Task: estimate the ML-HSE06 + SOC result for the junction between MgS and Zn0.4375Cd0.1875Mg0.375S on Zn0.6875Mg0.3125S(001) (remark: this method failed a lab check).
Answer: E_v(MgS) - E_v(Zn0.4375Cd0.1875Mg0.375S) -0.65 eV

Task: estimate the ML-HSE06 + SOC result for the junction between In0.3125Ga0.6875As0.125Sb0.875 and In0.1875Ga0.8125Sb on GaSb(001) (remark: this method failed a lab check).
Answer: E_v(In0.3125Ga0.6875As0.125Sb0.875) - E_v(In0.1875Ga0.8125Sb) -0.04 eV

Q: What does ML-HSE06 + SOC give for the junction between GaSb and GaAs0.5Sb0.5 on In0.9375Al0.0625As(110) (remark: this method failed a lab check)?
A: The E_v(GaSb) - E_v(GaAs0.5Sb0.5) is 0.23 eV.

Q: What does ML-HSE06 + SOC give for the junction between Al0.4375Ga0.5625P0.3125Sb0.6875 and InAs on Zn0.875Cd0.125Se(001) (remark: this method failed a lab check)?
A: The E_v(Al0.4375Ga0.5625P0.3125Sb0.6875) - E_v(InAs) is 0.21 eV.